Estimates, from a fitted model

# ML-estimated Young's modulus [GPa]; ML-estimated Debye temperature [K]; ML-estimated highest zone-center phonon frequency [wavenumbers]; ML-estimated volume per atom [Å³ per atom]; ML-estimated thermal conductivity [W/(m K)]
Fe3.4Ge0.6N0.86 (I4/mcm): 200 409 592 10.90 6.7
Ti0.47Nb0.53C: 505 842 671 10.68 40.6
Ag2O2Sr: 70 238 472 16.56 1.39
Hf0.15Zr0.85N0.935: 390 531 529 12.06 61
Ti0.4Hf0.6N: 420 532 576 10.88 41.6
GeLiY: 120 393 326 20.2 3.05
C4HfNiTi4: 310 617 693 11.51 19.3
AlHf2N: 260 420 550 15.43 30.9